Surrogate-model predictions

Crystal  Method  Remark  Work of separation [J/m²]
CuPd(110)/NbB(010) interface  estimated r2SCAN+rVV10  this method has passed no lab check, and failed one on pairs that react  4.16
hexagonal Tm(10-10)/tetragonal Zr3Si(100) interface  estimated r2SCAN+rVV10  -  2.85
cubic Pd13Te3(100)/tetragonal Sr4P2O(110) interface  estimated r2SCAN+rVV10  this method failed a lab check: work of separation  1.67
Ru(0001)/AlF3(01−12) interface  estimated r2SCAN+rVV10  this method failed a lab check: a work of adhesion's change between two substrates  0.45
cubic PdCu3(111)/hexagonal MoSe2(0001) interface  estimated r2SCAN+rVV10  this method failed a lab check: work of separation  1.01
Pnma LaInO3(110) on P63/mmc MoSe2(0001)  estimated r2SCAN+rVV10  -  0.36
Pm-3m PrB6(111) on P-421c Pd4Se(100)  estimated r2SCAN+rVV10  -  3.08
V(110)/TiC(001) interface  estimated r2SCAN+rVV10  this method has passed no lab check, and failed one on pairs that react  4.33
Im-3m W(110) on R-3m CuAlO2(01-12)  estimated r2SCAN+rVV10  this method failed a lab check: work of separation  2.14
Pm-3m BaZrO3(100) on Pnma SrSnO3(010)  estimated r2SCAN+rVV10  -  2.75
α-Ga(100)/rhombohedral RbTmS2(10-14) interface  estimated r2SCAN+rVV10  this method failed a lab check: work of separation  0.76
body-centered cubic Ta(110)/cubic Si(111) interface  estimated r2SCAN+rVV10  this method failed a lab check: work of separation  3.96